| compound | space group | case | functional | remark | result |
|---|---|---|---|---|---|
| interface between HfIr₃ and GaN (0001) | - | - | ML-r²SCAN with HSE06 band edges | this method failed a lab check | Schottky barrier height for electrons 1.14 eV |
| Pd₅B₂ (100) [C2/c] on a Cs₂S₃ (110) [Cmc2₁] substrate | - | - | ML-r²SCAN+rVV10 with HSE06 band edges | this method failed a lab check | Schottky barrier height for electrons 1.50 eV |
| Sc2TiAl6Cu15 | C2/m | - | ML-DFT-r2SCAN | - | predicted band gap 0.00 eV |
| YCu₄Si₂ | Cmmm | - | ML-DFT-r2SCAN | - | formation energy per atom -0.41 eV/atom |
| Tb₂V₂C₃ | C2/m | (1 3 1) face | ML-DFT-r2SCAN | - | γ_surf 1.69 J m⁻² |
| Cu2ZnNiO5 | Cm | - | ML-DFT-HSE06 | - | predicted band gap 0.77 eV |
| GaGeO₄(CO₂) | Pmmn | - | ML-DFT-r2SCAN | - | ε∞ (r2SCAN) 3.12 |
| Ta on AlGaN2(10-10) | - | - | ML-r²SCAN with HSE06 band edges | this method failed a lab check | Schottky barrier height for electrons 1.47 eV |
| lithium zinc phosphide | P4/nmm | Zn antisite on the Li site (Zn_Li) | ML-DFT-HSE06 | further charges may be stable | (+1/0) thermodynamic transition level above the valence band edge 1.49 eV |
| Au (110) contact to monolayer MoTe₂ | - | - | ML-r²SCAN+rVV10 with HSE06 band edges | this method failed a lab check | Schottky barrier height for electrons 0.54 eV |
| Ru₂AuAl₃ | Cmmm | - | ML-DFT-r2SCAN | - | plasma energy 4.49 eV |
| LaAgZnF₆ | P3̄1c | - | ML-DFT-r2SCAN | - | electron band mass 0.59 m0 |
| stack with a mixed oxide of germanium (50%) and europium (50%) between amorphous SiO₂ and amorphous HfO₂ | - | - | ML-DFT-r2SCAN | a learned potential made the glass; this method failed a lab check; the HfO2 is largely crystalline | threshold-voltage change (ΔVTH) -0.262 V |
| yttrium vanadate | I4₁/a | - | ML-DFT-r2SCAN | - | G-modulus 64 GPa |
| Sc₃InSe₆ | I4₁/amd | temp. 300 K | ML-r²SCAN+rVV10 | - | isotopically pure lattice thermal conductivity 3.4 W/(m K) |
| Pt (111) [Fm3̄m] on a Sr₂Ta₂O₇ (010) [Cmcm] substrate | - | - | ML-r²SCAN+rVV10 with HSE06 band edges | this method failed a lab check | Schottky barrier height for electrons 0.96 eV |
| LaSi₈O | R3̄ | temperature: 300 | ML-DFT-r2SCAN | - | direction-averaged phonon thermal conductivity of the isotopically pure crystal at room temperature from the Boltzmann transport equation with r2SCAN 20.7 W/(m K) |
| monolayer PtS2 on TaC(100) | - | - | ML-r²SCAN+rVV10 | - | rigid work of separation 1.27 J m⁻² |
| amorphous Se₇₈Sn₃Te₁₉ | - | - | ML-r²SCAN+rVV10 | a learned potential made the glass | formation energy 0.08 eV/atom |
| PrGdZn₂NiPd | P3m1 | (101̄0) face | ML-DFT-r2SCAN | - | vacuum work function 3.03 eV |
| a-Ba₀.₆B₀.₄O₁.₂/GaN interface | - | - | ML-r²SCAN with hybrid band edges | a learned potential made the glass; this method failed a lab check | conduction band offset (barrier for electrons) 1.68 eV |
| CaNbO₃ | Imma | (0 1 0) face | an ML model of the study of adsorption in HSE06 (starting from r²SCAN's structures) | - | E_ads of NH₃ (HSE06) -1.12 eV |
| amorphous As₃₂Sb₁₈Si₂₁Te₂₉ | - | - | ML-r²SCAN+rVV10 | a learned potential made the glass | formation energy 0.07 eV/atom |
| GeSiHCl | P3m1 | - | ML-DFT-r2SCAN | - | K0 18.2 GPa |
| a-Ti₂La₂O₇/monolayer MoTe₂ interface | - | - | ML-r²SCAN with hybrid band edges | a learned potential made the glass; this method failed a lab check | conduction band offset (barrier for electrons) 2.08 eV |
| Nb₂AlC (0001) [P6₃/mmc] on a BaZrN₂ (001) [P4/nmm] substrate | - | - | ML-r²SCAN+rVV10 with HSE06 band edges | this method failed a lab check | Schottky barrier height for electrons 0.45 eV |
| C₁₆H₁₀CdI₂N₁₀S₂ | P1̄ | - | ML-r²SCAN+rVV10 | - | G-modulus 5.2 GPa |
| Ti₇MoP₈ | Fm3̄m | (1 1 0) face | ML-DFT-r2SCAN | - | γ_surf 1.52 J m⁻² |
| ordered Sn₀.₈Ge₀.₂ | Imma | (0 1 3) face | ML-DFT-r2SCAN | - | vacuum work function 4.45 eV |
| a-Zr₀.₈Nb₀.₂O₂.₁/GaN interface | - | - | ML-r²SCAN with hybrid band edges | a learned potential made the glass; this method failed a lab check | conduction band offset (barrier for electrons) 1.03 eV |
| RbNdW₂O₈ | P1̄ | - | ML-DFT-r2SCAN | - | effective hole mass 6.0 m0 |
| bilayer As₂Ge₄O₁₁ | - | - | ML-r²SCAN+rVV10 | this method failed a lab check | energy per unit area required to separate the layers 0.360 J m⁻² |